Estimates, from a fitted model

Columns: ML-estimated band gap energy [eV]; ML-estimated volume per atom [Å³]
AuCsO$_{3}$ | 2.41 20.3
Fe$_{4}$Co$_{3}$EuO$_{12}$ | 1.18 9.98
Ce$_{2}$As$_{2}$O$_{7}$ | 2.98 14.32
SnAsO$_{3}$ (P2$_{1}$/c, monoclinic) | 3.28 15.47
MgHfSe$_{3}$ | 1.86 23.5
Ta$_{4}$SrSe$_{11}$ | 0.53 24.4
In$_{0.95}$Ga$_{1.05}$HgSe$_{4}$ | 1.73 26.6
Cs$_{1.7}$K$_{0.3}$MnO$_{4}$ | 1.20 20.5
K2CdZrTe4 | 1.55 33.8
Si$_{0.98}$Se$_{0.02}$O$_{2}$ | 8.20 13.11
Bi$_{4}$Se$_{4}$Br$_{3}$Cl | 1.50 28.5
TiBr$_{0.4}$Cl$_{0.6}$O | 1.94 17.79
SrSiPb0.96Te0.04O4 | 3.96 15.33
SrK$_{2}$GeS$_{4}$ | 3.76 26.2
Na$_{3}$KTe$_{2}$ | 2.59 33.0
Li1.9MoH0.1O4 | 4.51 13.37
Nb$_{3}$Ba$_{2}$RbO$_{10}$ (P4/mmm, tetragonal) | 3.26 15.05
ZnAg$_{2}$SiSe$_{4}$ | 2.36 23.7
AlAgGeS$_{4}$ | 3.08 21.9
SrSi$_{2}$Ni$_{4}$SeO$_{11}$ | 3.68 11.22
Ba3V3ClO10 | 3.03 17.20
Sn$_{4}$OI$_{6}$ | 1.79 35.2
Zn$_{3}$RbBO$_{5}$ | 3.85 13.74
Cd$_{3}$Sb$_{2}$S$_{7}$ | 1.97 23.7